At the ML-r²SCAN level, NaLi8LaO8 (Pmma) (remark: without LO-TO splitting) shows a top optical phonon of 834 cm⁻¹. At the ML-r²SCAN level, monoclinic Al<sub>2</sub>CoCu<sub>3</sub>O<sub>6</sub> (C2/m) (remark: without LO-TO splitting) shows a top optical phonon of 776 cm⁻¹. At the ML-r²SCAN level, cubic Nb<sub>3</sub>N (Pm-3n) (remark: without LO-TO splitting) shows a top optical phonon of 525 cm⁻¹. At the ML-r2SCANh level, monoclinic SrB<sub>2</sub>SO<sub>3</sub> (P2<sub>1</sub>/c) (remark: without LO-TO splitting) shows a top optical phonon of 1489 cm⁻¹. According to ML-r²SCAN, rhombohedral Sn<sub>2</sub>TaTi<sub>5</sub> (R-3m) (remark: without LO-TO splitting) has a top optical phonon of 272 cm⁻¹. At the ML-r2SCAN+rVV10 level, monoclinic HgCuRbSe<sub>2</sub> (P2/c) (remark: without LO-TO splitting) shows a top optical phonon of 279 cm⁻¹. At the ML-HSE level, monoclinic Al<sub>2</sub>BaCsO<sub>6</sub> (Cc) (remark: without LO-TO splitting) shows a top optical phonon of 1071 cm⁻¹. According to ML-r²SCAN, monoclinic Al<sub>7</sub>ScN<sub>8</sub> (Cm) (remark: without LO-TO splitting) has a top optical phonon of 778 cm⁻¹. According to ML-r²SCAN, triclinic H<sub>7</sub>Ru<sub>2</sub>C<sub>2</sub>Se<sub>2</sub>N<sub>7</sub>O<sub>2</sub> (P1) (remark: without LO-TO splitting) has a top optical phonon of 3748 cm⁻¹. At the ML-r²SCAN level, orthorhombic ZrGa<sub>2</sub>O<sub>5</sub> (Pbam) (remark: without LO-TO splitting) shows a top optical phonon of 791 cm⁻¹. According to ML-r²SCAN, La2Hf2Bi2O11 (P-1) (remark: without LO-TO splitting) has a top optical phonon of 689 cm⁻¹. According to ML-r²SCAN, orthorhombic BiCdCrSe<sub>2</sub>S<sub>2</sub> (Fmm2) (remark: without LO-TO splitting) has a top optical phonon of 318 cm⁻¹. At the ML-HSEsol level, hexagonal Rb<sub>11</sub>Ge<sub>3</sub>PtS<sub>11</sub> (P6<sub>3</sub>/m) (remark: without LO-TO splitting) shows a top optical phonon of 426 cm⁻¹. At the ML-r2SCAN+U level, hexagonal yttrium borate (P6<sub>3</sub>/mmc) (remark: without LO-TO splitting) shows a top optical phonon of 1331 cm⁻¹. According to ML-r²SCAN, hexagonal Be<sub>5</sub>Si<sub>2</sub>Tc<sub>10</sub>Mo (P6<sub>3</sub>22) (remark: without LO-TO splitting) has a top optical phonon of 581 cm⁻¹. At the ML-r2SCAN0 level, trigonal Ac<sub>2</sub>O<sub>2</sub>Se (P-3m1) (remark: without LO-TO splitting) shows a top optical phonon of 378 cm⁻¹.